Compound  Space group  Method  Colour CIELAB (L*)
CoTmTi₃  No. 221  ML-r²SCAN  79
Ti2MnPd  Pc  ML-r²SCAN  79
Bi₆SbTeAsO₃  No. 12  ML-r2SCAN+rVV10  77
Au₄AgS₈  No. 216  ML-r²SCAN  66
Pt₂VTa₅  No. 115  ML-r²SCAN  83
Ti4AuC2N  R-3m  ML-r²SCAN  74
InAu₂BaSe₄  No. 23  ML-r2SCAN+rVV10  58
InVMn  No. 62  ML-r²SCAN  76
PdNiGe  No. 176  ML-r²SCAN  78
NiMn₂Sr₃O₉  No. 164  ML-r2SCAN+U  51
Mn₈ZrNb₃  No. 83  ML-r²SCAN  80
ZnSc₈Ge  No. 164  ML-r²SCAN  76
La₂GeS  No. 166  ML-r2SCAN+rVV10  62
Mn₁₂Er₂P₇  No. 174  ML-r²SCAN  75
PdCu₂GeSe₄  No. 82  ML-r2SCAN+rVV10  56
Al₉Pd₂Mg  No. 141  ML-r²SCAN  88